- OsGe2 (space group P6222), at 300 K: ML-DFT (r2SCAN) lattice thermal conductivity including grain-boundary scattering (100 nm grains) 3.90 W/m-K
- MnPtZn (space group P3m1): ML-DFT (r2SCAN) resistivity–mean free path product along the best axis 11.6 ×10⁻¹⁶ Ω m²